A fitted model's guesses.

crystal & space group & case & method & result \\
\hline
Zr$_{4}$SnN$_{2}$S & No. 187 & (0001) surface & ML-RPBE & OH adsorption energy (RPBE) -2.15 eV \\
Nb5N4 & P321 & (10-10) surface & an ML model of the study of adsorption in HSE06+D4 (starting from r2SCAN's structures) & ΔE_Cl* (HSE06+D4) -2.84 eV \\
K$_{4}$SnSiS$_{6}$ & No. 1 & (110) surface & an ML model of the study of adsorption in HSE06+D4 (starting from r2SCAN+rVV10's structures) & ΔE_H* (HSE06+D4) 0.80 eV \\
Zr$_{2}$CAs & No. 194 & (10-10) surface & ML-r2SCAN & r²SCAN adsorption energy of H -0.42 eV \\
Na2Zr9CuSbO9 & Cmcm & (130) surface & ML-RPBE & RPBE-calculated oxygen adsorption energy ΔE_O* -2.24 eV \\
MgPtAgZn & No. 216 & (111) surface & an ML model of the study of adsorption in HSE06+D4 (starting from r2SCAN's structures) & energy of adsorption of OH from the D4-corrected HSE06 hybrid functional -0.77 eV \\
HfReZn$_{4}$ & No. 216 & (111) surface & ML-RPBE & RPBE-calculated hydrogen adsorption energy ΔE_H* -0.77 eV \\
ytterbium orthoaluminate & No. 140 & (101) surface & ML-RPBE & OH adsorption energy (RPBE) 0.50 eV \\
Sc$_{3}$Tl$_{2}$ & No. 194 & (0001) surface & an ML model of the study of adsorption in HSE06 (starting from r2SCAN's structures) & ΔE$_{ads}$(CO) at the HSE06 level -2.43 eV \\
ZrCuAgZn & No. 216 & (210) surface & ML-RPBE & RPBE-calculated nitrogen adsorption energy ΔE_N* -1.82 eV \\
RuNiGa$_{2}$ & No. 123 & (112) surface & an ML model of the study of adsorption in HSE06 (starting from r2SCAN's structures) & hydrogen adsorption energy calculated with the HSE06 hybrid functional -0.65 eV \\
Ti2Nb3Mo2 & R-3c & (10-14) surface & ML-RPBE & RPBE-calculated hydrogen adsorption energy ΔE_H* -0.82 eV \\
PtCuAuZn & No. 47 & (010) surface & ML-r2SCAN & r2SCAN-calculated adsorption energy E$_{ads}$ for CO -1.14 eV \\
Sr$_{3}$CoMn$_{2}$O$_{9}$ & No. 12 & (001) surface & ML-BEEF-vdW, on RPBE's structures & BEEF-vdW nitrogen adsorption energy E$_{ads}$ 1.72 eV \\
Al$_{3}$C & No. 143 & (0001) surface & an ML model of the study of adsorption in HSE06+D4 (starting from r2SCAN's structures) & energy of adsorption of OH from the D4-corrected HSE06 hybrid functional -1.75 eV \\
Zr$_{3}$TaC$_{4}$ & No. 221 & (310) surface & an ML model of the study of adsorption in HSE06 (starting from r2SCAN's structures) & sulfur adsorption energy calculated with the HSE06 hybrid functional -1.60 eV \\